KCaFeN2 (C2/m) | ML-r2SCAN meta-GGA | density 3.0 g/cm³